Estimated by a model fitted to DFT

crystal  space group  case  method  result
alpha-Al2O3  -  O-vacancy pair (O(i)–V(Al))  ML-HSE06  pair binding energy (neutral defects, energy released on pairing) 2.57 eV
wurtzite AlN  -  Na-C pair (Na(i)–C(N))  estimated HSE06  pair binding energy (C(N)^{0} + Na(i)^{+} ⇌ (C(N)–Na(i))^{+}, energy released on pairing) 0.41 eV
4H-SiC  #186  Sn-Au pair (Sn(Si)–Au(Si))  ML-HSE06  pair binding energy (Au(Si)^{+} + Sn(Si)^{0} ⇌ (Au(Si)–Sn(Si))^{+}, energy released on pairing) -0.01 eV
monoclinic HfO2  #14  Sr-Br pair (Sr(Hf)–Br(O))  ML-HSE06  pair binding energy (Br(O)^{-} + Sr(Hf)^{2-} ⇌ (Br(O)–Sr(Hf))^{3-}, energy released on pairing) 0.54 eV
α-quartz SiO2  P3221  Cu on Si's site next to N on O's site  surrogate HSE06  pair binding energy (neutral defects, energy released on pairing) 3.2 eV
c-Si  -  Mn-Pt pair (Mn(i)–Pt(Si))  ML-estimated HSE06  pair binding energy (Fermi level at the valence band maximum, energy released on pairing) 0.46 eV
h-BN  -  Ni-Y pair (Ni(i)–Y(B))  ML-estimated HSE06  pair binding energy (Y(B)^{+} + Ni(i)^{+} ⇌ (Y(B)–Ni(i))^{2+}, energy released on pairing) 0.94 eV
ordered Hf0.5Zr0.5O2  #7  Re-Cd pair (Re(Zr)–Cd(Hf)), ordered alloy structure  estimated HSE06  pair binding energy (Cd(Hf)^{2-} + Re(Zr)^{3+} ⇌ (Cd(Hf)–Re(Zr))^{+}, energy released on pairing) 1.29 eV
MgO  #225  Zn-Ga pair (Zn(Mg)–Ga(Mg))  ML-predicted HSE06  pair binding energy (neutral defects, energy released on pairing) 0.2 eV
wurtzite GaN  -  Zr-P pair (Zr(Ga)–P(N))  estimated HSE06  pair binding energy (P(N)^{0} + Zr(Ga)^{+} ⇌ (P(N)–Zr(Ga))^{+}, energy released on pairing) -0.21 eV
cubic GaP  -  vacancy-Na pair (V(Ga)–Na(Ga))  ML-predicted HSE06  pair binding energy (Fermi level in the middle of the gap, energy released on pairing) 0 eV
bixbyite In2O3  Ia-3  interstitial Cl next to interstitial F  estimated HSE06  pair binding energy (Cl(i)^{+} + F(i)^{0} ⇌ (Cl(i)–F(i))^{+}, energy released on pairing) 0.31 eV
beta-Ga2O3  -  Zn-P pair (Zn(Ga)–P(Ga))  estimated HSE06  pair binding energy (P(Ga)^{2+} + Zn(Ga)^{0} ⇌ (P(Ga)–Zn(Ga))^{2+}, energy released on pairing) 0.44 eV
InGaZnO4  P2/m  Fe on Zn's site next to Sc on In's site, an ordered alloy  ML-estimated HSE06  pair binding energy (Fermi level at the valence band maximum, energy released on pairing) 0.05 eV
baddeleyite (ZrO2)  -  Cu-Be pair (Cu(Zr)–Be(Zr))  estimated HSE06  pair binding energy (Be(Zr)^{0} + Cu(Zr)^{0} ⇌ (Be(Zr)–Cu(Zr))^{0}, energy released on pairing) 1.44 eV
diamond-cubic Ge  Fd-3m  Cl on Ge's site next to interstitial Mn  ML-estimated HSE06  pair binding energy (Cl(Ge)^{0} + Mn(i)^{0} ⇌ (Cl(Ge)–Mn(i))^{0}, energy released on pairing) 1.8 eV